A fitted model's guesses for real and hypothetical materials (not calculations)

With ML-DFT (r2SCAN), we obtain for Sc2Ga (Cmcm) an estimated band-gap energy of 0.00 eV.
Calculations on MgLa8Rh4 (C2/m) with ML-DFT (r2SCAN) yield an estimated band-gap energy of 0.00 eV.